Predictions of a model fitted to DFT for possibly hypothetical materials (not first-principles results)

- 1L PbI2 on a Pb(111) electrode: ML-r2SCAN+rVV10 Wad (unrelaxed) 0.25 J/m^2
- amorphous Si59Ti41 oxide: an ML model of a learned potential dens. 2.75 g/cc